# Approximate values from a learned model for real and hypothetical materials (not first-principles results)

formula	space group	system	method	result
GdPtSb	F-43m	(110) surface, from the bulk band edges	ML-r2SCAN	E_vac − E_VBM 3.67 eV
Hf2Zr4Al6Ni2Ge3Pd	Amm2	-	ML-r2SCAN	formation enthalpy -0.75 eV per atom